Within ML-r2SCAN, TiMnAl4Te2 in P4/mmm is found to have a maximum local spin magnetic moment μ_spin within a sphere of 2.49 μB.
Within ML-r2SCAN, YRuGe2 in Cmcm is found to have a maximum local spin magnetic moment μ_spin within a sphere of 0.26 μB.
NbIn2FeSi13 in P-62m was studied in ML-r2SCAN, where its maximum local spin magnetic moment μ_spin within a sphere equals 0.59 μB.
Zr8Co2Si in C2/m was studied in ML-r2SCAN, where its maximum local spin magnetic moment μ_spin within a sphere equals 0.80 μB.
ZnCo2O4 (zinc cobaltite) in P1 was studied in ML-r2SCAN+U, where its maximum local spin magnetic moment μ_spin within a sphere equals 2.00 μB.
La2FeSn in P21/m was studied in ML-r2SCAN, where its maximum local spin magnetic moment μ_spin within a sphere equals 2.78 μB.
CrSc2 in Immm was studied in ML-r2SCAN, where its maximum local spin magnetic moment μ_spin within a sphere equals 3.18 μB.
Ti12Mn3Al5Re2 in Cmmm was studied in ML-r2SCAN, where its maximum local spin magnetic moment μ_spin within a sphere equals 1.86 μB.
Within ML-r2SCAN, Ni3Ge10Ir2Rh5 in R-3m is found to have a maximum local spin magnetic moment μ_spin within a sphere of 0.40 μB.
Sr2IrC4 in Ibam was studied in ML-r2SCAN, where its maximum local spin magnetic moment μ_spin within a sphere equals 0.19 μB.
Within ML-r2SCAN, U10Ta3MnBi12 in Immm is found to have a maximum local spin magnetic moment μ_spin within a sphere of 3.62 μB.
Within ML-r2SCAN, TmMnCo3Si4 in P4/nmm (remark: 4f moments left out) is found to have a maximum local spin magnetic moment μ_spin within a sphere of 2.71 μB.